Rough figures, taken from calculations and perturbed at random.

In approximate r2SCAN meta-GGA, the barrier to migration along the (0 0 1) plane associated with chromium hopping between interstitial positions in gallium mononitride (P63mc, No. 186, wurtzite, charge state +3, unpaired electrons: 3) is about 2.19 eV.
The short answer is that the approximate dielectric-dependent hybrid+SOC conduction band offset of β-Ga2O3 with respect to β-Al0.75Ga1.25O3 for the β-(Al0.375Ga0.625)2O3/β-Ga2O3 interface, coherently strained to (010)-oriented β-Al0.25Ga1.75O3 is about -0.71 eV.
Density functional theory with approximate HSE06 hybrid DFT puts the E_b for neutral defects (positive if bound) for the (Zn_Ga + Mg_Ga) complex in wurtzite gallium mononitride at -0.6 eV.
Next is interfacial Be occupying Ga or In lattice sites in the In0.25Ga0.75As/GaAs(001) heterostructure (2D concentration of 1.56×10¹⁴ atoms per cm²), where approximate r2SCAN meta-GGA puts the bulk-to-interface segregation energy ΔE_seg (In0.25Ga0.75As bulk reference) at -0.02 eV.
